Predictions of a model fitted to DFT

[ML-r²SCAN+rVV10] orthorhombic CrB(111) on rhombohedral Al2O3(01-12), fit 2: work function of CrB minus that of Al2O3 = 0.78 eV
[ML-r²SCAN+rVV10] CrB-type NiB(010) on cubic ScS(100): work function of NiB minus that of ScS = 2.37 eV
[ML-r²SCAN+rVV10] trigonal Co2AlSi2(01-11) on cubic MgAu(110): work function of Co2AlSi2 minus that of MgAu = 0.53 eV
[ML-r²SCAN+rVV10] Fd-3m Pd13Te3(100) on Fd-3m HfW2(110): work function of Pd13Te3 minus that of HfW2 = 0.69 eV